A fitted model's guesses for materials that may not exist (not first-principles results):

* NaLi2CrF6 (R3, No. 146): ML-r2SCAN+U (remark: without LO-TO splitting) maximum zone-center phonon frequency (no LO-TO splitting) 583 1/cm
* Na4Cu3GaO8 (P2/m, No. 10): ML-r2SCAN+U (remark: without LO-TO splitting) maximum zone-center phonon frequency (no LO-TO splitting) 651 1/cm
* Mg2CdZnTe4 (Cm): ML-r2SCAN+rVV10 (remark: without LO-TO splitting) maximum zone-center phonon frequency (no LO-TO splitting) 265 1/cm
* RaCu(TeO4)2 (P-1, No. 2): ML-r2SCAN meta-GGA (remark: without LO-TO splitting) maximum zone-center phonon frequency (no LO-TO splitting) 763 1/cm
* Ni2GaSiTi2Se2 (Fmm2, No. 42): ML-r2SCAN meta-GGA (remark: without LO-TO splitting) maximum zone-center phonon frequency (no LO-TO splitting) 403 1/cm
* CdRh2O4 (Ibam, No. 72): ML-r2SCAN meta-GGA (remark: without LO-TO splitting) maximum zone-center phonon frequency (no LO-TO splitting) 628 1/cm
* K2NaCo(NO2)6 (Fm-3, No. 202): ML-r2SCAN+U (remark: without LO-TO splitting) maximum zone-center phonon frequency (no LO-TO splitting) 1438 1/cm
* Zn3Ni9Hg4O16 (C2, No. 5): ML-r2SCAN meta-GGA (remark: without LO-TO splitting) maximum zone-center phonon frequency (no LO-TO splitting) 573 1/cm